Output of a DFT surrogate for materials that may not exist (not first-principles results)

GaMn₄PdC₂ in P6̄m2, No. 187 / ML-r²SCAN / elastic modulus c13: 105 GPa
GaAu₂NiBa in I4̄m2, No. 119 / ML-r²SCAN / elastic modulus c13: 65 GPa
calcium iodide in P3m1, No. 156 / ML-r²SCAN+rVV10 / elastic modulus c13: 5 GPa
Ti₂HfBC in P4/mmm, No. 123 / ML-r²SCAN / elastic modulus c13: 81 GPa
Au₂Ag₃Ca₂ in C2/m, No. 12 / ML-r²SCAN / elastic modulus c13: 50 GPa
W₄VSe₁₀ in R3m, No. 160 / ML-r²SCAN+rVV10 / elastic modulus c13: 12 GPa
Ag₅Pd₃ in Cmmm, No. 65 / ML-r²SCAN / elastic modulus c13: 114 GPa
AlFeHfSc in P4mm, No. 99 / ML-r²SCAN / elastic modulus c13: 80 GPa
Pt₃W in P6₃/mmc, No. 194 / ML-r²SCAN / elastic modulus c13: 202 GPa
Ga₆MgCa₂ in P3̄m1, No. 164 / ML-r²SCAN / elastic modulus c13: 37 GPa
Bi₁₅Zn₂MnGd₉ in P3m1, No. 156 / ML-r²SCAN+rVV10 / elastic modulus c13: 36 GPa
Au₃Sn₆AgMg₄Ca₂ in Pmm2, No. 25 / ML-r²SCAN / elastic modulus c13: 45 GPa
LiMgTaO4 in C2221 / ML-r²SCAN / elastic modulus c13: 85 GPa
PtCoV₂ in P4/mmm, No. 123 / ML-r²SCAN / elastic modulus c13: 165 GPa
Sn₂MgBi₆S₁₄ in P3, No. 143 / ML-r²SCAN / elastic modulus c13: 28 GPa
Ta₄LiSr₅O₁₀ in Pmmm, No. 47 / ML-r²SCAN / elastic modulus c13: 67 GPa
Mn₂SrF₆ in P3̄1m, No. 162 / ML-r²SCAN+U / elastic modulus c13: 54 GPa
NiHf₆Sb₂ in Cmcm, No. 63 / ML-r²SCAN+rVV10 / elastic modulus c13: 90 GPa
TiCaSeO₆ in P3̄1c, No. 163 / ML-r²SCAN / elastic modulus c13: 59 GPa
Mg₂Pd₃ in P4/mmm, No. 123 / ML-r²SCAN / elastic modulus c13: 104 GPa
Ag₆ZnV₂Mg₂O₁₁ in Immm, No. 71 / ML-r²SCAN / elastic modulus c13: 94 GPa
InAgAu₂ in I4/mmm, No. 139 / ML-r²SCAN / elastic modulus c13: 108 GPa
ordered SnTe₀.₂S₀.₈ in I4, No. 79 / ML-r²SCAN+rVV10 / elastic modulus c13: 19 GPa
lithium zirconium nitride in P3̄m1, No. 164 / ML-r²SCAN / elastic modulus c13: 47 GPa
Hf3NS3 in P21/m / ML-r²SCAN / elastic modulus c13: 63 GPa
VIrO₄ in I4₁md, No. 109 / ML-r²SCAN+U / elastic modulus c13: 186 GPa
Pt₈Zn₂As in Amm2, No. 38 / ML-r²SCAN / elastic modulus c13: 172 GPa
Mn₂Na₂O₃ in P4₃2₁2, No. 96 / ML-r²SCAN+U / elastic modulus c13: 55 GPa
P₅Pt₃Au₃ in P1, No. 1 / ML-r²SCAN+rVV10 / elastic modulus c13: 97 GPa
Cs₂SbF₈ in C2/m, No. 12 / ML-r²SCAN / elastic modulus c13: 11 GPa
Y6InSb3As2 in C2/m / ML-r²SCAN+rVV10 / elastic modulus c13: 47 GPa
Ga₄In₉ScLa₂O₂₄ in P2₁/m, No. 11 / ML-r²SCAN+U / elastic modulus c13: 117 GPa